Machine-learning estimates, not calculations

Q: What does ML-HSE06 give for a boron vacancy paired with an arsenic interstitial in zinc-blende BAs?
A: The binding energy (positive if they attract) (Fermi level at the valence band's top) is 2.39 eV.

Q: What does ML-estimated HSE06 give for N at an interstitial site and a single Zr atom replacing Al on neighbouring sites in θ-Al2O3 (C2/m)?
A: The fixed-charge binding energy (q = -2) is 0.42 eV.

Q: What does estimated HSE06 give for Na in place of one Zr atom beside a Mg atom occupying a Zr site in monoclinic ZrO2?
A: The binding energy of the 0 complex is 1.22 eV.

Q: What does ML-estimated HSE06 give for Na occupying one Sn site as a nearest neighbour of the Sr_Sn substitutional defect in α-SnO (P4/nmm)?
A: The binding energy (Fermi level at the conduction band's bottom) is 0 eV.

Task: estimate the ML-estimated HSE06 result for a Mg_Al substitution next to substitutional Ta on the La sublattice in rhombohedral LaAlO3.
Answer: association energy for Mg_Al(-1) + Ta_La(-1) → Mg_Al–Ta_La(-2) 0.14 eV

Task: estimate the estimated HSE06 result for N on C's site next to Ru on C's site in 4H-SiC (P63mc).
Answer: binding energy for N_C(+1) + Ru_C(0) → N_C–Ru_C(+1) 0.33 eV

Task: estimate the ML-HSE06 result for the Ca_Cu-Be_i pair in cuprite Cu2O.
Answer: pair binding energy (Ca_Cu(+1) + Be_i(0) → Ca_Cu–Be_i(+1)) 0.65 eV

Task: estimate the estimated HSE06 result for substitutional Mg on the Hf sublattice next to Na on the Hf site in monoclinic HfO2 (P21/c).
Answer: binding energy (positive if they attract) (Fermi level at mid-gap) -1.1 eV

Q: What does ML-predicted HSE06 give for a single Te atom replacing Ge in the first coordination shell of In occupying one Ge site in Ge-I?
A: The binding energy (positive if they attract) (In_Ge(-1) + Te_Ge(+2) → In_Ge–Te_Ge(+1)) is 0.89 eV.

Task: estimate the surrogate HSE06 result for the Ga_Si-Pd_Ge complex in SiGe, ordered as zinc blende (the real alloy is random).
Answer: fixed-charge binding energy for Ga_Si(-1) + Pd_Ge(0) → Ga_Si–Pd_Ge(-1) 0.3 eV

Q: What does estimated HSE06 give for a nearest-neighbor pair of a Zn atom occupying a Ga site and W on the Ga site in β-Ga2O3?
A: The charge-conserving binding energy for W_Ga(+2) + Zn_Ga(-1) → W_Ga–Zn_Ga(+1) is 0.93 eV.

Q: What does ML-predicted HSE06 give for the 1NN complex of interstitial C with Ga at an interstitial site in wurtzite GaN?
A: The binding energy evaluated at the valence band's top is -1.61 eV.

Q: What does estimated HSE06 give for Pt at a site normally held by C in the first coordination shell of one O atom in place of a host C atom in C (Fd-3m)?
A: The binding energy (positive if they attract) (O_C(-1) + Pt_C(-1) → O_C–Pt_C(-2)) is 4.38 eV.

Task: estimate the estimated HSE06 result for the Sc-on-Ga substitution next to Y on the Zn sublattice in InGaZnO4 (P2/m) (an ordered alloy).
Answer: binding energy (positive if they attract) (Sc_Ga(0) + Y_Zn(+1) → Sc_Ga–Y_Zn(+1)) 0.09 eV

Q: What does ML-HSE06 give for a Ge_Si substitution paired with oxygen substituting for nitrogen in orthorhombic Si2N2O?
A: The energy gain upon Ge_Si(-2) + O_N(-1) → Ge_Si–O_N(-3) is 0.14 eV.

Task: estimate the estimated HSE06 result for interstitial iron beside titanium substituting for indium in zinc-blende InP.
Answer: pair binding energy at total charge 0 0.26 eV

Q: What does ML-HSE06 give for a complex of Fe on the Ga sublattice and Fe substituting for Ga at nearest-neighbour separation in zinc-blende GaAs?
A: The binding energy (positive if they attract) (Fermi level at mid-gap) is -0.09 eV.

Task: estimate the ML-HSE06 result for an empty Zn lattice site with F at an interstitial site as its nearest neighbour in B4 ZnO.
Answer: binding energy (attraction positive) for v_Zn(0) + F_i(0) → v_Zn–F_i(0) 2.05 eV

Task: estimate the ML-HSE06 result for the F_i-Na_i pair in 2H-MoS2 (P63/mmc).
Answer: association energy for F_i(-1) + Na_i(+1) → F_i–Na_i(0) 0.57 eV

Q: What does estimated HSE06 give for Mg on Al's site next to N on Al's site in wurtzite AlN?
A: The binding energy (positive if they attract) (Mg_Al(-1) + N_Al(+2) → Mg_Al–N_Al(+1)) is 1.51 eV.

Q: What does estimated HSE06 give for Ag on Sc's site next to Si on Sc's site in bixbyite Sc2O3?
A: The binding energy for E_F pinned at the conduction band's bottom is 0.08 eV.

Q: What does ML-HSE06 give for Al on Sr's site next to La on Sr's site in tetragonal SrTiO3 (I4/mcm)?
A: The binding energy (positive if they attract) (between neutral defects) is -0.17 eV.

Task: estimate the estimated HSE06 result for Ca on Ce's site next to Zn on Ce's site in fluorite CeO2.
Answer: charge-conserving binding energy for Ca_Ce(-2) + Zn_Ce(-2) → Ca_Ce–Zn_Ce(-4) -0.15 eV

Task: estimate the estimated HSE06 result for a lithium atom at an interstitial site beside titanium in place of one indium atom in c-In2O3.
Answer: energy released by the reaction Ti_In(+1) + Li_i(+1) → Ti_In–Li_i(+2) -0.24 eV

Q: What does ML-estimated HSE06 give for substitutional Ti on the Ca site adjacent to the O_F substitutional defect in CaF2 (Fm-3m)?
A: The binding energy with the Fermi level at the conduction band's bottom is 0.02 eV.

Q: What does ML-predicted HSE06 give for the 1NN complex of an extra O atom between lattice sites with substitutional Te on the O site in α-quartz SiO2?
A: The charge-neutral pair binding energy is 2.91 eV.

Task: estimate the ML-estimated HSE06 result for a Co interstitial beside Be in place of one Ga atom in zinc-blende GaSb.
Answer: Fermi-level-dependent binding energy at the valence band's top 0.39 eV

Q: What does ML-predicted HSE06 give for a Re atom occupying a Ga site beside Be on the Ga site in CuAu-I ordered InGaAs2 (an ordered alloy)?
A: The pair binding energy (Be_Ga(-1) + Re_Ga(+2) → Be_Ga–Re_Ga(+1)) is 0.46 eV.

Task: estimate the surrogate HSE06 result for N occupying one O site directly beside an interstitial K atom in zircon, ZrSiO4.
Answer: equilibrium binding energy at mid-gap 0.64 eV

Task: estimate the ML-HSE06 result for the 1NN complex of La substituting for Zr with the Hf vacancy in HfZrO4 (Pc) (an ordered alloy).
Answer: binding energy (positive if they attract) (La_Zr(-1) + v_Hf(-4) → La_Zr–v_Hf(-5)) -0.1 eV

Q: What does surrogate HSE06 give for Fe substituting for Sn and C occupying one O site on neighbouring sites in rutile SnO2?
A: The binding energy, neutral complex from neutral partners is 0.98 eV.

Task: estimate the ML-predicted HSE06 result for a complex of Sc on the Si sublattice and S occupying one N site at nearest-neighbour separation in beta-Si3N4 (P63/m).
Answer: binding energy for S_N(+1) + Sc_Si(0) → S_N–Sc_Si(+1) 0.76 eV